Output of a DFT surrogate:

[ML-r2SCAN+rVV10] K2AgLuCl6 [Fm-3m]: formation energy from the elements = -2.11 eV/atom
[ML-r2SCAN] NaMn5S8 [P1]: B0 = 44.9 GPa
[ML-r2SCAN+rVV10] BL Sr2CoO2Br2 (remark: this method failed a lab check): work of adhesion = 0.334 J/m^2
[ML-r2SCAN] Ni2HfAl [Fm-3m]: αV/3 at room temperature = 11.0 ppm/°C
[ML-r2SCAN] crystalline Sr3Nb–amorphous Al2O3 interface, with 4.5 O/nm² at the interface (remark: a learned potential made the glass): rigid work of separation = 2.60 J/m^2
[ML-r2SCAN+rVV10] melt-quenched amorphous Ga0.63Ta0.37Ox (remark: a learned potential made the glass): gravimetric density = 6.25 g cm⁻³
[ML-GW (G0W0@r2SCAN)] LuY7N8 [Cmce]: estimated electronic band gap = 1.07 eV
[an ML model of a learned potential] melt-quenched amorphous Al0.56Si0.33Sc0.11Ox: specific mass = 2.73 g cm⁻³
[ML-r2SCAN] a-SiO2/(Nb,Zr)Ox/a-HfO2 (Nb:Zr = 75:25 in the interlayer) (remark: a learned potential made the glass; this method failed a lab check; the HfO2 is largely crystalline): threshold voltage shift = -0.163 V
[ML-r2SCAN with HSE06 band edges] interface between Pd3Sn and c-BN (001) (remark: this method failed a lab check): Schottky barrier to the conduction band = 3.47 eV
[ML-r2SCAN] a-SiO2/(Be,V)Ox/a-HfO2 (Be:V = 50:50 in the interlayer) (remark: a learned potential made the glass; this method failed a lab check; the HfO2 is largely crystalline): threshold voltage shift = -0.007 V
[ML-r2SCAN] Mg3Cr2F12 [P21/c] (remark: without LO-TO splitting): highest-frequency Γ mode without LO–TO splitting = 668 1/cm
[an ML model of a dielectric-dependent hybrid + spin-orbit coupling] LaScO3/LaGa0.25Sc0.75O3, (001) orientation, at the in-plane lattice constant of PbSnO3 (remark: this method failed a lab check): valence band lineup (first layer measured from the second layer) = -0.03 eV
[ML-r2SCAN+rVV10] Ba2PdH4(30-1) slab [P21/c]: valence band maximum below the vacuum level = 3.42 eV
[ML-r2SCAN] IrSnO4(100) slab [I41md]: surface energy σ = 1.46 J/m^2
[ML-r2SCAN+rVV10 with HSE06 band edges] TiAl3 (001)/YScO3 (001) Schottky contact, coincidence cell 2 (remark: this method failed a lab check): Schottky barrier to the conduction band = 2.15 eV
[ML-r2SCAN+rVV10] SrHg (100) covered by PrCuS2 (001) (remark: this method failed a lab check): interfacial work of separation = 1.40 J/m^2
[ML-HSE06] LaMgB5O10(100) slab [P21/c], from the bulk band edges: valence band maximum below the vacuum level = 7.85 eV
[ML-r2SCAN with HSE06 band edges] ScNbO4 [Pnc2], Ti(Nb) center (remark: further charges may be stable): (-1/0) acceptor level above the valence band = 1.07 eV
[ML-HSE06] MgMnCl3F3 [P-1]: high-frequency relative permittivity = 3.59
[ML-r2SCAN] Ag3V(O2)4 [I-42m]: high-frequency relative permittivity = 9.1
[ML-r2SCAN] Ca4B6O12Te [Cm], temperature: 300 K: isotope-pure lattice thermal conductivity (LTC) = 2.22 W m⁻¹ K⁻¹
[ML-r2SCAN+rVV10 with HSE06 band edges] BaMg2Sb2 (0001) with a cubic LaAlO3 (110) overlayer: valence band lineup (film measured from the substrate) = -3.72 eV
[ML-HSE06 + spin-orbit coupling] Si0.8125Ge0.1875/Si, (001) orientation, at the in-plane lattice constant of Si0.78125Ge0.21875 (remark: this method failed a lab check): conduction band lineup (second layer measured from the first layer) = -0.15 eV